## Lu2SnN (space group P6_3/mmc)
ML-hybrid DFT (HSE06) results
predicted energy gap: 0.00 eV

## PbGe7O16 (space group Immm)
ML-hybrid DFT (HSE06) results
predicted energy gap: 2.71 eV

## C9H11AlO2S (space group P-1)
ML-hybrid DFT (HSE06) results
predicted energy gap: 4.50 eV

## ZnIn2SnN4 (space group P-1)
ML-GW (G₀W₀@HSE06) results
predicted energy gap: 1.01 eV

## Al2AsO (space group P-3m1)
ML-hybrid DFT (HSE06) results
predicted energy gap: 0.12 eV

## MnSi2O (space group R3m)
ML-hybrid DFT (HSE06) results
predicted energy gap: 0.00 eV

## YInFeO5 (space group P2_1/c)
ML-hybrid DFT (HSE06) results
predicted energy gap: 2.10 eV

## Ba16Hf15PoSe48 (space group P-1)
ML-PBE0 results
predicted energy gap: 1.98 eV